ScCu₄Ni₂B₃O₁₂ (#14); ML-r2SCAN; effective hole mass 7.2 m_e